Estimates, from a fitted model

Each compound, then its ML-estimated shear modulus [GPa]
Tl2S3 is 10
CeNbCu is 24
Nb₃.₈Ge₀.₂ is 40
Zr3SiC2 is 120
Ti3Si0.1Ge0.9C2 is 130
KYSe₂ is 25
V3C is 110
V₃Cu₂As₄F₃₉ is 10
iodine(III) oxide (I₂O₃) is 17
Mg₂Ta is 44
Dy₀.₉₈La₀.₀₂ is 24
Zn₀.₁₅₂₅Mg₀.₄₅₇₅Mn₀.₄₅Fe₁.₉₄O₄ is 60
Mg₂PbO₄ [Pnma] is 65
elemental fluorine (F) is 3.5
dicobalt trioxide (Co₂O₃) is 110
Ho₀.₇₅Zr₀.₂₅ is 26
CRu₃ is 130
Ba3Sb2 is 15
Mg₂TiSiS₆ is 31
RbBi3F10 is 22
Ti₀.₉₆V₀.₁₈₉Ta₀.₀₂₁Cr₁.₈₃ is 70
Hf₂CN is 200
VC₂ is 160
V₂ZnNi₂SnO₁₀ is 55
LaOs4C9.6Ge2.4 is 90
K₀.₀₆Ba₀.₉₄Fe₂As₂ is 38
Tb₂Sc₅F₂₁ is 41
Pr0.117Fe2.808Ca0.081Sr0.069Al1.9Si3O12 is 100
RbMgVF₈ is 18
Sr₃ZnNi₂As₄ is 33
Y0.05Zr0.95O1.971 is 90
MnGa₂ is 60